Machine-learning estimates, not calculations

| compound | space group | system | theory | result |
|---|---|---|---|---|
| 3C-SiC | - | silicon-vacancy-assisted migration of silicon-site iodine, singly negative | ML-estimated r2SCAN | migration barrier 4.32 eV |
| HfO2 | Pca21 | lithium–lanthanum complex (Li_i–La_Hf) | ML-HSE06 | pairing energy for La_Hf (q = 0) + Li_i (q = +1) -> (La_Hf-Li_i) (q = +1) (> 0 is attractive) 0.17 eV |
| monoclinic ZrO2 | P21/c | P on O's site next to Si on Zr's site | ML-HSE06 | pairing energy for P_O (q = +5) + Si_Zr (q = 0) -> (P_O-Si_Zr) (q = +5) (> 0 is attractive) 2.82 eV |